Estimated by a model fitted to DFT

Task: estimate the estimated r2SCAN+rVV10 result for Pm-3m YMg(110) on P63/mmc Zr(10-10).
Answer: work of separation 2.48 J/m²

Task: estimate the estimated r2SCAN+rVV10 result for Pa-3 CuS2(110) on F-43m GaAs(110) (remark: this method failed a lab check: work of separation).
Answer: work of separation 0.87 J/m²

Q: What does estimated r2SCAN+rVV10 give for Fm-3m PtIn2(110) on Fm-3m Ir2P(110)?
A: The work of separation is 2.63 J/m².

Task: estimate the estimated r2SCAN+rVV10 result for cubic ScB₁₂(100) grown on tetragonal BaO₂(001) (remark: this method failed a lab check: work of separation).
Answer: work of separation 4.34 J/m²

Task: estimate the estimated r2SCAN+rVV10 result for fcc Au(111) grown on orthorhombic Cu₂GeTe₃(101).
Answer: work of separation 1.32 J/m²

Q: What does estimated r2SCAN+rVV10 give for trigonal Ag₂F(101̄0) grown on monoclinic HfSe₃(001) (remark: this method failed a lab check: work of separation)?
A: The work of separation is 0.72 J/m².

Q: What does estimated r2SCAN+rVV10 give for pyrite-type CuS₂(100) grown on cubic ScSe(100)?
A: The work of separation is 1.98 J/m².

Task: estimate the estimated r2SCAN+rVV10 result for AlB2-type ThNi₂(101̄0) grown on tetragonal AgInS₂(110) (remark: this method failed a lab check: work of separation).
Answer: work of separation 2.22 J/m²

Task: estimate the estimated r2SCAN+rVV10 result for orthorhombic V₃B₄(110) grown on cubic Pd₃Sn(100).
Answer: work of separation 3.78 J/m²

Q: What does estimated r2SCAN+rVV10 give for tetragonal Hf₃Si₂(100) grown on cubic ThN(100)?
A: The work of separation is 2.97 J/m².

Q: What does estimated r2SCAN+rVV10 give for rhombohedral CuAlO₂(011̄2) grown on orthorhombic SrZrO₃(001)?
A: The work of separation is 1.59 J/m².

Q: What does estimated r2SCAN+rVV10 give for C15 ScNi₂(111) grown on hcp Lu(101̄1)?
A: The work of separation is 3.9 J/m².